# A fitted model's guesses for materials that may not exist (not calculations)

Calculations on a-Si₂₁.₅Y₁₁.₈Sc₇.₃O₃₅.₁N₂₄.₄ with ML-r2SCAN+rVV10 (remark: a learned potential made the glass) yield a Young's modulus of elasticity of 129 GPa.